Estimates, from a fitted model

Columns: ML-estimated band gap [electronvolts]; ML-estimated heat of formation [eV atom⁻¹]
CeBe0.09Zn2.91P3 (P63/mmc) 0.49, -0.74
Na3MnSbSnF12 4.56, -2.76
Ga5 Hg4 Rb1 Se12 1.83, -0.62
CsPbI1.6Br1.4 2.09, -1.23
Tl5Ta2Se4Br9 1.77, -0.89
Sn0.54Te0.28Pb0.72Se0.46 0.28, -0.32
K2 O3 S1 6.19, -1.95
BeS0.7Se0.3 4.02, -1.14
As2 Cl3 Dy5 S9 2.35, -1.74
Na2.4O2PRb0.6S2 4.38, -1.83
Cr4 Dy1 Te8 Tl1 0.17, -0.59
Rb2SnI0.8Br5.2 2.18, -1.36
Hg0.1Pb0.9Se 0.27, -0.46
Gd1 Na1 P2 S6 2.87, -1.12
Ba1 O10 Pr2 Ti3 3.30, -3.52
Na2ZnSnTe4 1.01, -0.63
Bi1 Ga1 S6 Se1 1.66, -0.36
Ga1 Rb1 Se2 2.71, -1.12
Gd1 I6 Sb1 2.13, -0.91
Ba3BiAs2.94P0.06O12 3.59, -2.24
Ga0.2In0.8As0.28Sb0.72 0.25, -0.19
Ba3Yb1.94Gd0.06Cl2O5 3.65, -3.33
Ag3 Se4 Ta1 2.26, -0.45
Br6 Na2 Sn1 2.97, -1.28
CsPbBr1.4Cl1.6 2.63, -1.56
Cs2Ga1.97Al0.03S5 3.16, -1.18
HgInAsTe 0.18, -0.20
Ba2SmTaO5.7S0.3 3.73, -3.40
Tl2Zn2.4Hg0.6S4 2.15, -0.63
K2Ta8Se4O29 3.94, -2.39
Gd0.95Ho0.05CuS2 (No. 14) 2.12, -1.58
Tl9TbS6 1.20, -0.64